Estimated by a model fitted to DFT

Pm-3n Mo3Si(110)/P4/mmm NbIr(101)
functional: ML-estimated r²SCAN+rVV10
separation work: 4.55 J/m2

Cmcm HfTe5(010)/Fm-3m Al(100)
functional: ML-estimated r²SCAN+rVV10
separation work: 0.45 J/m2

Pm-3m PrCd(111)/P-3m1 Rb2PtC2(11-20)
functional: ML-estimated r²SCAN+rVV10
remark: this method failed a lab check: work of separation
separation work: 1.14 J/m2

I4/mmm TiH2(112)/Pm-3m HfIr3(110)
functional: ML-estimated r²SCAN+rVV10
separation work: 4.11 J/m2

R-3m SrCN2(01-12)/F-43m CdTe(110)
functional: ML-estimated r²SCAN+rVV10
separation work: 0.36 J/m2

Fm-3m LiI(100)/Fm-3m SrS(100)
functional: ML-estimated r²SCAN+rVV10
separation work: 0.66 J/m2

I4/mmm WSi2(110) on P63/mmc ZrNi3(0001)
functional: ML-estimated r²SCAN+rVV10
separation work: 4.45 J/m2

Im-3m Nb(100) on Im-3m Mo(110)
functional: ML-estimated r²SCAN+rVV10
separation work: 4.76 J/m2

Fm-3m Rh(110)/Pnma Ir2Si(010)
functional: ML-estimated r²SCAN+rVV10
separation work: 4.62 J/m2

P63/mmc Ru(0001)/Pm-3m VIr3(110)
functional: ML-estimated r²SCAN+rVV10
separation work: 5.09 J/m2

Pm-3m ScRh3(100) on Fm-3m Al(111)
functional: ML-estimated r²SCAN+rVV10
separation work: 5.47 J/m2

Fm-3m ZrC(100)/I4/mcm Ba3SiO5(001)
functional: ML-estimated r²SCAN+rVV10
remark: this method failed a lab check: work of separation
separation work: 1.02 J/m2

Im-3m Nb(110)/Fm-3m DyH2(110)
functional: ML-estimated r²SCAN+rVV10
separation work: 2.18 J/m2

Ag(001) on B-ended YB2(0001) (aluminium diboride structure)
functional: ML-estimated r²SCAN+rVV10
remark: this method has passed no lab check, and failed one on pairs that react
ideal work of separation (W_sep): 3.07 J/m2

P63/mmc InGaO3(0001)/R-3 CaPdF6(01-12)
functional: ML-estimated r²SCAN+rVV10
separation work: 0.84 J/m2

P4/mmm BaNb4O6(100)/P4/nmm AgLaOS(102)
functional: ML-estimated r²SCAN+rVV10
remark: this method failed a lab check: work of separation
separation work: 1.46 J/m2

P21/c Pd7Se2(10-1)/Cmc21 Ca3Ti2O7(100)
functional: ML-estimated r²SCAN+rVV10
remark: this method failed a lab check: work of separation
separation work: 1.18 J/m2

Pm-3m TaIr3(100) on P21212 Pd7Se4(010)
functional: ML-estimated r²SCAN+rVV10
separation work: 3.62 J/m2

Pm-3n Mo3Si(111)/R-3m Ba2NF(01-12)
functional: ML-estimated r²SCAN+rVV10
remark: this method failed a lab check: work of separation
separation work: 0.92 J/m2

P2/c YTaO4(001) on P63/mmc YCuO2(10-10)
functional: ML-estimated r²SCAN+rVV10
separation work: 1.21 J/m2

Zn(0001) coating on Li2O(111) (antifluorite structure)
functional: ML-estimated r²SCAN+rVV10
remark: this method failed a lab check: a work of adhesion's change between two substrates
ideal work of separation (W_sep): 0.48 J/m2

Im-3m V(110) on Pnma CaMnO3(010)
functional: ML-estimated r²SCAN+rVV10
remark: this method failed a lab check: work of separation
separation work: 4.81 J/m2

Pm-3m TbMg(111)/P-6m2 GaSe(0001)
functional: ML-estimated r²SCAN+rVV10
remark: this method failed a lab check: work of separation
separation work: 1.6 J/m2

F-43m InSb(100)/I-42d ZnSnSb2(100)
functional: ML-estimated r²SCAN+rVV10
separation work: 1.18 J/m2

P-4m2 InGaSb2(100) [zincblende (110)]/Pnma Sr2Si(100)
functional: ML-estimated r²SCAN+rVV10
separation work: 1.12 J/m2

Ccce AuSn4(010)/P63/mmc Tm(0001)
functional: ML-estimated r²SCAN+rVV10
separation work: 2.74 J/m2

P-6m2 MoP(10-11) on R-3c Ga2O3(0001)
functional: ML-estimated r²SCAN+rVV10
remark: this method failed a lab check: work of separation
separation work: 1.53 J/m2

Fm-3m Co(100) on I4mm BaSrTi2O6(110) [perovskite (100)]
functional: ML-estimated r²SCAN+rVV10
remark: this method failed a lab check: work of separation
separation work: 2.06 J/m2

Fm-3m NbN(100) on Fm-3m Li2Te(111)
functional: ML-estimated r²SCAN+rVV10
remark: this method failed a lab check: work of separation
separation work: 0.68 J/m2

I23 Bi12SiO20(110)/Ia-3 AgSbF6(110)
functional: ML-estimated r²SCAN+rVV10
separation work: 0.55 J/m2

Pm-3m Ti3AlC(100) on Pm-3m YB6(111)
functional: ML-estimated r²SCAN+rVV10
separation work: 2.89 J/m2

R-3m Bi3Se4(0001)/R-3m PdCoO2(0001)
functional: ML-estimated r²SCAN+rVV10
separation work: 2.62 J/m2